Mn₂Fe₂GaSi (P3m1, #156), (101̄2) slab by ML-r²SCAN => surface energy 1.68 J/m2
a-Si₀.₇₁₉N₀.₂₈₁:H (11 at.% H, mass density 2.318 g cm⁻³) by ML-r²SCAN+rVV10 (remark: a learned potential made the glass) => formation energy -0.28 eV/atom
Ca₄Sn₃O₁₀ (I4/mmm, #139), (105) slab, from the bulk band edges by ML-HSE06 => ionization energy 6.40 eV
Si(110)/TiCu₂Al interface, with segregated W by ML-r²SCAN with HSE06 band edges (remark: this method failed a lab check) => electron barrier 0.38 eV